# Properties predicted by machine learning for possibly hypothetical materials

Task: estimate the ML-RPBE result for the (001) tetragonal intermetallic Y$_{5}$Sc$_{4}$Al$_{4}$ surface (I4/m, no. 87).
Answer: RPBE ΔE$_{ads}$(*N) -2.91 eV

Q: What does an ML model of the study of adsorption in HSE06 (starting from r2SCAN's structures) give for the (10$\bar{1}$0) hexagonal lithium strontium phosphide LiSrP surface (P6$_{3}$/mmc, no. 194)?
A: The adsorption energy E$_{ads}$ of CO calculated with the HSE06 hybrid functional is -0.58 eV.

Q: What does ML-RPBE give for the (112) surface of Ba4Sr3Cu2Sn6Au5 (I-4m2)?
A: The RPBE ΔE$_{ads}$(*N) is 0.51 eV.

Q: What does an ML model of the study of adsorption in HSE06 (starting from r2SCAN+rVV10's structures) give for the (100) monoclinic Ba$_{12}$Y$_{4}$P$_{9}$N$_{3}$ surface (P2$_{1}$/c, no. 14)?
A: The E$_{ads}$(O) from HSE06 is -0.61 eV.

Task: estimate the ML model of the study of adsorption in HSE06 (starting from r2SCAN's structures) result for the (001) monoclinic phosphorus pentoxide surface (C2/m, no. 12).
Answer: E$_{ads}$(H) from HSE06 1.28 eV

Task: estimate the ML model of the study of adsorption in HSE06 (starting from r2SCAN's structures) result for the (111) cubic chromium disilicide surface (Fm$\bar{3}$m, no. 225).
Answer: E$_{ads}$(H) from HSE06 -0.38 eV

Q: What does ML-DFT (r2SCAN) give for the (12$\bar{3}$1) trigonal barium lithium oxide Ba$_{2}$Li$_{4}$O$_{5}$ surface (P3$_{2}$, no. 145)?
A: The E$_{ads}$(S) from r2SCAN is -0.93 eV.

Q: What does ML-RPBE give for the (001) surface of CuIn3Sc2S2 (P-4m2)?
A: The RPBE ΔE$_{ads}$(*H) is 0.26 eV.

Q: What does ML-RPBE give for the (11$\bar{2}$0) trigonal rhenium nickel germanide ReNiGe surface (P3m1, no. 156)?
A: The OH adsorption energy using the revised PBE functional of Hammer, Hansen and Nørskov is -0.41 eV.

Task: estimate the ML-DFT (r2SCAN) result for the (110) orthorhombic Ge$_{3}$MoN$_{4}$ surface (Pmc2$_{1}$, no. 26).
Answer: E$_{ads}$(F) from r2SCAN -0.92 eV

Task: estimate the ML-RPBE result for the (110) surface of Zr2CoSb2 (F-43m).
Answer: RPBE ΔE$_{ads}$(*N) -1.45 eV

Task: estimate the ML-RPBE result for the (112) tetragonal intermetallic UPt$_{2}$Fe$_{2}$ surface (P4/nmm, no. 129).
Answer: RPBE ΔE$_{ads}$(*C) 2.12 eV

Task: estimate the ML model of the study of adsorption in HSE06+D4 (starting from r2SCAN's structures) result for the (11$\bar{2}$1) hexagonal lutetium palladium antimonide LuPdSb surface (P$\bar{6}$2m, no. 189).
Answer: HSE06-D4 adsorption energy of NH$_{3}$ -1.33 eV

Task: estimate the ML-DFT (r2SCAN) result for the (110) orthorhombic intermetallic V$_{12}$RhSn$_{3}$ surface (Pmmm, no. 47).
Answer: E$_{ads}$(H) from r2SCAN -1.18 eV

Task: estimate the ML-DFT (r2SCAN) result for the (110) orthorhombic Ti$_{4}$B$_{2}$PbC surface (I222, no. 23).
Answer: E$_{ads}$(H) from r2SCAN -1.12 eV

Q: What does ML-RPBE give for the (01-11) surface of NiRh3Ga2 (P-3m1)?
A: The RPBE ΔE$_{ads}$(*O) is 0.44 eV.

Task: estimate the ML model of the study of adsorption in HSE06+D4 (starting from r2SCAN's structures) result for the (121) surface of Pt3Ga2 (P4/m).
Answer: E$_{ads}$(H) from HSE06+D4 -0.69 eV

Q: What does an ML model of the study of adsorption in HSE06 (starting from r2SCAN's structures) give for the (20$\bar{1}$) monoclinic nickel scandium sulfide Ni$_{3}$Sc$_{2}$S$_{2}$ surface (C2/m, no. 12)?
A: The E$_{ads}$(O) from HSE06 is -0.65 eV.

Task: estimate the ML-DFT (r2SCAN) result for the (11$\bar{2}$6) rhombohedral lanthanum hafnium phosphide LaHfP$_{2}$ surface (R$\bar{3}$m, no. 166).
Answer: E$_{ads}$(N) from r2SCAN -0.38 eV

Q: What does an ML model of the study of adsorption in HSE06+D4 (starting from r2SCAN's structures) give for the (11-1) surface of ZrNb3SiB8N (P21/m)?
A: The E$_{ads}$(Cl) from HSE06+D4 is -1.80 eV.

Q: What does ML-RPBE give for the (100) surface of Sr2Ge (Pnma)?
A: The RPBE ΔE$_{ads}$(*N) is 0.01 eV.

Task: estimate the ML model of the study of adsorption in HSE06+D4 (starting from r2SCAN+rVV10's structures) result for the (11$\bar{2}$0) hexagonal Zn$_{5}$Si$_{3}$Ag surface (P6$_{3}$/mcm, no. 193).
Answer: E$_{ads}$(O) from HSE06+D4 -0.80 eV

Task: estimate the ML model of the study of adsorption in HSE06+D4 (starting from r2SCAN's structures) result for the (0001) hexagonal KLaLu$_{2}$Si$_{6}$N$_{12}$ surface (P$\bar{6}$2m, no. 189).
Answer: E$_{ads}$(O) from HSE06+D4 1.03 eV

Task: estimate the ML-RPBE result for the (20-1) surface of Hf2PtSi2 (C2/m).
Answer: CO adsorption energy using the revised PBE functional of Hammer, Hansen and Nørskov -1.30 eV

Task: estimate the ML-DFT (r2SCAN) result for the (001) monoclinic sodium copper antimonide Na$_{2}$CuSb surface (C2, no. 5).
Answer: E$_{ads}$(H) from r2SCAN 0.53 eV

Task: estimate the ML model of the study of adsorption in HSE06 (starting from r2SCAN's structures) result for the (201) orthorhombic platinum nickel aluminum silicide Pt$_{2}$Ni$_{2}$AlSi$_{6}$ surface (Cmm2, no. 35).
Answer: adsorption energy E$_{ads}$ of CO calculated with the HSE06 hybrid functional -0.81 eV

Q: What does ML-DFT (r2SCAN) give for the (010) orthorhombic magnesium tin antimonide Mg$_{3}$Sn$_{2}$Sb surface (Cmcm, no. 63)?
A: The E$_{ads}$(F) from r2SCAN is -1.93 eV.

Q: What does ML-DFT (r2SCAN) give for the (001) surface of NaHoTl2 (P4/mmm)?
A: The r2SCAN-calculated adsorption energy E$_{ads}$ for OOH is 1.73 eV.

Q: What does ML-RPBE give for the (100) tetragonal intermetallic Hf$_{2}$Ag$_{3}$ surface (P4/nmm, no. 129)?
A: The RPBE ΔE$_{ads}$(*O) is -2.47 eV.

Task: estimate the ML-BEEF-vdW, on RPBE's structures result for the (101) tetragonal intermetallic Y$_{4}$CuZn$_{3}$ surface (P4/mmm, no. 123).
Answer: adsorption energy ΔE_H calculated with the BEEF-vdW functional -0.68 eV

Q: What does ML-RPBE give for the (102) tetragonal intermetallic Nb$_{4}$VMn$_{5}$ surface (P4/mmm, no. 123)?
A: The RPBE ΔE$_{ads}$(*N) is -1.97 eV.

Task: estimate the ML-RPBE result for the (0001) trigonal intermetallic TiNb$_{3}$Al$_{2}$Ta$_{2}$ surface (P3m1, no. 156).
Answer: RPBE ΔE$_{ads}$(*C) 0.86 eV